Surrogate-model predictions (not simulated directly).

Calculations on amorphous Mg0.59Si0.31La0.1O1.36 with ML-r2SCAN (remark: a learned potential made the glass) yield a predicted band gap Eg including band-tail states of 4.1 eV.